Properties predicted by machine learning for known or invented materials (not calculations):

Q: What does ML-r2SCAN, quasi-harmonic to first order give for trigonal Sr₈Ta₄Al₃Ge₉Ir₁₆ in P3̄1m, #162?
A: The mean linear thermal expansion coefficient at 300 K from r2SCAN is 8.0 ppm/°C.

Task: estimate the ML model of the study of a defect (r2SCAN, against HSE06's band edges, with one trapped carrier's self-interaction removed) result for interstitial H in Mg2TiSiN4 in Pmn21 (remark: further charges may be stable).
Answer: defect formation energy E_f (E_F at midgap, most favorable chemical potentials) 1.11 eV